These calculated values have been blurred a little, so none is exact.

Checked the approximate HSE06 + SOC electron barrier from the first layer into the second for the In₀.₃₇₅Al₀.₆₂₅As₀.₆₂₅P₀.₃₇₅/AlₓGa₁₋ₓAs (x = 0.8125) interface (substrate: Al₀.₈₁₂₅Ga₀.₁₈₇₅As(110)) and got 0.42 eV.
For the β-(AlₓGa₁₋ₓ)₂O₃ (x = 0.375)/β-Al₁.₅In₀.₂₅Ga₀.₂₅O₃ interface (substrate: β-Al₁.₅In₀.₂₅Ga₀.₂₅O₃(001)), the electron barrier from the first layer into the second at the approximate dielectric-dependent hybrid + SOC level of theory is 0.40 eV.
Approximate HSE06 + SOC predicts the electron barrier from the first layer into the second for the InₓGa₁₋ₓP (x = 0.4375)/GaAs interface (substrate: Al₀.₀₆₂₅Ga₀.₉₃₇₅As(001)) to be about -0.28 eV.
The entry for the ZnₓMg₁₋ₓSe (x = 0.8125)/ZnSe interface (substrate: GaAs(001)) records the approximate HSE06 + SOC electron barrier from the first layer into the second as 0.08 eV.
The approximate HSE06 + SOC prediction for the electron barrier from the first layer into the second of the In₀.₅Ga₀.₅As₀.₇₅P₀.₂₅/InAs₁₋ₓPₓ (x = 0.9375) interface (substrate: InP(110)) is about 0.24 eV.
Approximate HSE06 + SOC | the GaP/AlₓGa₁₋ₓP (x = 0.4375) interface (substrate: GaP(110)) | electron barrier from the first layer into the second | about -0.27 eV
We consider the InₓGa₁₋ₓAs (x = 0.4375)/GaAs₁₋ₓSbₓ (x = 0.625) interface (substrate: InP(001)), for which the approximate HSE06 + SOC electron barrier from the first layer into the second is about 0.54 eV.
Approximate HSE06 + SOC predicts the electron barrier from the first layer into the second for the Hg₀.₁₂₅Zn₀.₆₂₅Cd₀.₂₅S/ZnSe interface (substrate: Cd₀.₀₆₂₅Mg₀.₉₃₇₅S(001)) to be about 0.62 eV.
Note that the approximate HSE06 + SOC electron barrier from the first layer into the second for the GaAs₁₋ₓPₓ (x = 0.3125)/Al₀.₃₁₂₅Ga₀.₆₈₇₅As₀.₇₅P₀.₂₅ interface (substrate: AlAs₀.₄₃₇₅P₀.₅₆₂₅(001)) is -0.1 eV.
For the InₓAl₁₋ₓP (x = 0.6875)/InₓGa₁₋ₓAs (x = 0.25) interface (substrate: GaAs(001)), the electron barrier from the first layer into the second at the approximate HSE06 + SOC level of theory is about -0.72 eV.
Based on approximate HSE06 + SOC, the electron barrier from the first layer into the second for the AlAs₁₋ₓSbₓ (x = 0.0625)/Ge interface (substrate: GaAs(110)) (remark: this method failed a lab check: barrier for electrons) is estimated at -0.12 eV.
For the CdₓMg₁₋ₓS (x = 0.625)/ZnₓCd₁₋ₓSe (x = 0.625) interface (substrate: ZnS₀.₃₁₂₅Te₀.₆₈₇₅(110)), approximate HSE06 + SOC gives the electron barrier from the first layer into the second as about -0.05 eV.
Modelling the CdS₀.₆₈₇₅Se₀.₀₆₂₅Te₀.₂₅/GaSb interface (substrate: GaSb(110)) (remark: this method failed a lab check: barrier for electrons) with approximate HSE06 + SOC, one finds that the electron barrier from the first layer into the second is 0.7 eV.
Approximate HSE06 + SOC predicts the electron barrier from the first layer into the second for the AlₓGa₁₋ₓN (x = 0.75)/AlₓGa₁₋ₓN (x = 0.0625) interface (substrate: AlN(0001)) to be about -0.8 eV.
With the approximate HSE06 + SOC functional, the electron barrier from the first layer into the second for the Hg₀.₅Zn₀.₅S₀.₂₅Se₀.₇₅/HgₓMg₁₋ₓS (x = 0.625) interface (substrate: InP(001)) works out to 0.07 eV.
Based on approximate HSE06 + SOC, the electron barrier from the first layer into the second for the InₓAl₁₋ₓP (x = 0.5625)/AlAs₁₋ₓPₓ (x = 0.125) interface (substrate: In₀.₅₆₂₅Al₀.₄₃₇₅P(001)) is estimated at 0.03 eV.
For reference, the approximate HSE06 + SOC electron barrier from the first layer into the second for the GaAs/In₀.₆₂₅Al₀.₁₈₇₅Ga₀.₁₈₇₅P interface (substrate: Al₀.₇₅Ga₀.₂₅As(001)) is 0.20 eV.
